A fitted model's guesses for materials that may not exist (not simulated directly):

According to ML-DD-RSH-CAM with spin-orbit coupling, trigonal Rb1 Se1 Tl1 (No. 156) has a predicted band gap of 2.11 eV. At the ML-r2SCAN level, orthorhombic Ni1 Sc2 Sn4 (No. 38) shows a plasma frequency of 3.69 eV. At the ML-r2SCAN level, trigonal Al1 O1 Ru1 Sc2 (No. 164) shows a plasma frequency of 3.46 eV. According to ML-r2SCAN, orthorhombic Hf1 S5 Sr2 Zn1 (No. 36) has a mean lattice thermal conductivity with one isotope of each element at 300 K by the Boltzmann equation in r2SCAN of 1.77 W/(m K). According to ML-r2SCAN+rVV10, rhombohedral La1 Rb1 S2 (No. 166) (calculated at 300 K) has an isotopically pure lattice thermal conductivity of 3.6 W/(m K). According to an ML model of a learned potential, amorphous Al54Si46 oxynitride with 26% N has a density of 2.77 g/cm³. According to an ML model of the study of a defect (r2SCAN, against HSE06's band edges), a P vacancy in triclinic Bi1 O4 P1 (No. 2) (remark: further charges may be stable) has a defect's formation energy in mid-gap, under the growth that favours it of 3.40 eV. According to ML-r2SCAN+rVV10 with HSE06 band edges, Si(110) deposited on Si(100) has a valence offset (film less substrate) of -0.06 eV. According to ML-r2SCAN, Sn$_{66}$Hf$_{26}$Pb$_8$ glass (at.%) (remark: a learned potential made the glass) has a static dielectric constant of 21.7. According to ML-DD-RSH-CAM, a Sr interstitial in monoclinic In2 O5 Sr2 (No. 12) (remark: further charges may be stable) has a transition level above valence band (+1/0) of 4.21 eV. At the ML-r2SCAN and r2SCAN+rVV10 level, monoclinic H6 Li1 N2 O1 (No. 15) shows a static permittivity of 4.30. According to ML-r2SCAN+rVV10, ScRh$_3$(100)/NiSb(10$\bar{1}$0), lattice match 4 (remark: this method failed a lab check) has a work of separation of 2.98 J/m². At the ML-HSE06+SOC level, a GaSb/In$_{0.125}$Al$_{0.6875}$Ga$_{0.1875}$Sb heterostructure on a (110) ZnTe substrate (remark: this method failed a lab check) shows a hole barrier from the first layer into the second of 0.22 eV. At the ML-PBEsol level, monoclinic Bi1 C8 Hf4 Sc6 (No. 10) shows a shear modulus of 76 GPa. According to ML-r2SCAN+rVV10 with HSE06 band edges, Mg(10$\bar{1}$0)/1L SnSe$_2$ (remark: this method failed a lab check) has an electron barrier of 0.04 eV. According to ML-HSE06, the (111) surface plane of monoclinic Ba2 Ca1 Sr1 Te4 (No. 10) (from the bulk band edges) has an ionization energy of 4.78 eV. According to ML-RPBE, the (011) surface of Zr7H4Cd (P-1) has a work function of 3.67 eV. At the ML-r2SCAN+rVV10 level, Mo$_3$Ge(100)/Bi$_2$Te$_3$(0001) (remark: this method failed a lab check) shows a work of separation of 1.79 J/m². At the ML-r2SCAN level, La2Rh2In (Immm) shows a bulk modulus of 86 GPa. At the ML-r2SCAN+rVV10 level, Ce(111) deposited on Mo$_2$N(001) (remark: this method failed a lab check) shows a work of separation of 3.27 J/m². At the ML-PBEsol level, the (11$\bar{2}$1) surface plane of trigonal Bi18 C1 In5 Zr30 (No. 162) shows a work function of 3.89 eV. At the ML-r2SCAN level, the (010) surface plane of monoclinic La1 O6 Sr1 Ta1 Zn1 (No. 4) shows an ionization energy of 6.16 eV. According to ML-r2SCAN, monoclinic Al1 O21 Si6 Y5 (No. 5) (calculated at 300 K) has an isotopically pure lattice thermal conductivity of 4.5 W/(m K). At the ML-r2SCAN+rVV10 level, (SiO$_2$)$_{0.907}$(Y$_2$O$_3$)$_{0.093}$ glass (remark: a learned potential made the glass) shows a density of 2.74 g/cm³. At the ML-r2SCAN with HSE06 band edges level, a Li vacancy in monoclinic Ge1 Li1 P3 Sn1 (No. 8) (at the defect's most favorable μ limit) (remark: further charges may be stable) shows a formation energy with Fermi level in mid gap of 1.04 eV. At the ML-r2SCAN level, tetragonal Al1 O16 P4 Y3 (No. 76) (remark: without LO-TO splitting) shows a top optical phonon of 1180 cm-1. At the ML-r2SCAN+rVV10 level, H22C22N24O7 (Cm) shows a hole mass of 10.9 m_e. According to ML-r2SCAN+rVV10, Ga$_{70}$Sb$_{30}$ glass (at.%) (remark: a learned potential made the glass) has a formation energy of 0.09 eV/atom. At the ML model of the study of a defect (r2SCAN, against HSE06's band edges) level, interstitial O in TiO2 (P42/mnm) (remark: further charges may be stable) shows a defect's formation energy in mid-gap, under the growth that favours it of 3.15 eV. At the ML-r2SCAN level, trigonal Ga6 In2 Sr3 Y9 Zn12 (No. 164) shows an energy of formation of -0.50 eV/atom. According to ML-r2SCAN+rVV10, orthorhombic Ca1 Cl3 Tl1 (No. 63) has a hole mass of 2.01 m_e. At the ML-HSE06+SOC level, a Si$_{0.375}$Ge$_{0.625}$/Si heterostructure on a (001) GaAs substrate (remark: this method failed a lab check) shows an electron barrier from the first layer into the second of -0.54 eV.